Surrogate-model predictions

{"compound": "Ta(110) grown on RbLaSe2(0001)", "method": "ML-predicted r²SCAN+rVV10", "remark": "this method failed a lab check: work of separation", "ideal work of separation [J/m^2]": 0.3}
{"compound": "Pnma CsPbBr3(010) on I41/amd BaCu2O2(001)", "method": "ML-predicted r²SCAN+rVV10", "ideal work of separation [J/m^2]": 0.9}
{"compound": "SrZrN2(10-14) grown on TiCoSb(110)", "method": "ML-predicted r²SCAN+rVV10", "ideal work of separation [J/m^2]": 1.5}
{"compound": "CuPd(110)/KMgF3(110)", "method": "ML-predicted r²SCAN+rVV10", "remark": "this method failed a lab check: a work of adhesion's change between two substrates", "ideal work of separation [J/m^2]": 0.5}
{"compound": "Ca(100) grown on Ni3Sn4(20-1)", "method": "ML-predicted r²SCAN+rVV10", "ideal work of separation [J/m^2]": 2.1}
{"compound": "Pd(110) grown on MgTa2O6(101)", "method": "ML-predicted r²SCAN+rVV10", "remark": "this method failed a lab check: work of separation", "ideal work of separation [J/m^2]": 1}
{"compound": "WN(0001) grown on ScNi2(111)", "method": "ML-predicted r²SCAN+rVV10", "ideal work of separation [J/m^2]": 6.1}
{"compound": "Os(10-11) grown on WP2(010)", "method": "ML-predicted r²SCAN+rVV10", "ideal work of separation [J/m^2]": 3.9}